Learned estimates of DFT results for known or invented materials (not first-principles results)

| Compound | Symmetry | Theory | Debye temperature of the mean phonon frequency [K] |
|---|---|---|---|
| NdBi2O4Cl | P4/mmm | ML-r²SCAN | 479 |